Machine-learning estimates, not calculations

* α-Al2O3, 1NN complex of W on the Al sublattice with the Ti_Al substitutional defect: ML-predicted HSE06 (remark: shallow levels aren't counted) +2/+1 charge-state transition energy above the VBM 3.55 eV
* monoclinic HfO2, Hf vacancy next to one Cu atom in place of a host Hf atom: ML-predicted HSE06 (remark: shallow levels aren't counted) -1/-2 charge-state transition energy above the VBM 1.96 eV
* c-Si, complex of magnesium in place of one silicon atom and a Mn_i interstitial: surrogate HSE06 (remark: shallow levels aren't counted) location of ε(0/-1) above the valence band edge 1.11 eV
* α-quartz SiO2, Fe_Si-Lu_Si complex: ML-predicted HSE06 (remark: shallow levels aren't counted) thermodynamic charge transition level (0/-1) from the valence band 2.31 eV
* β-Ga2O3 (C2/m), first-neighbour pair formed by In occupying one Ga site and Ta occupying one Ga site: ML-predicted HSE06 (remark: shallow levels aren't counted) +1/0 thermodynamic level (from VBM) 3.82 eV
* wurtzite GaN, Cd_Ga substitution paired with La on the Ga site: estimated HSE06 (remark: shallow levels aren't counted) location of ε(+1/0) above the valence band edge 0.1 eV
* zinc-blende GaAs, Li at an interstitial site immediately neighbouring N at an interstitial site: ML-HSE06 (remark: shallow levels aren't counted) transition level above valence band (+1/0) 0.19 eV
* HfZrO4 (Pc), interstitial Fe next to interstitial K, an ordered alloy: ML-estimated HSE06 (remark: shallow levels aren't counted) E(+3/+2) − E_VBM 2.45 eV